Learned estimates of DFT results for real and hypothetical materials (not first-principles results).

Q: What does ML-r2SCAN+U give for the (1 1 1) facet of yttrium copper oxide Y$_3$CuO$_6$ [Ibca, No. 73]?
A: The ionization potential is 5.93 eV.

Q: What does ML-r2SCAN+rVV10 give for a cubic CoSi (110)/cubic Pd$_3$Sn (111) stack (remark: this method failed a lab check)?
A: The work of separation is 3.04 J/m2.

Q: What does ML-r2SCAN+rVV10 give for bilayer VRuSe4 (remark: this method failed a lab check)?
A: The work of separation is 0.376 J/m2.

Task: estimate the ML-HSE06+SOC result for the In$_{0.5625}$Al$_{0.4375}$As/In$_{0.5}$Al$_{0.5}$As heterojunction, coherently strained to (001)-oriented In$_{0.1875}$Al$_{0.8125}$As (remark: this method failed a lab check).
Answer: electron barrier from In$_{0.5625}$Al$_{0.4375}$As into In$_{0.5}$Al$_{0.5}$As 0.09 eV